# Output of a DFT surrogate

## Zn7(HAsO4)4(AsO4)2 [P-1, triclinic]
ML-r2SCAN shifted to the HSE06 gap results
long-wavelength Δn: 0.030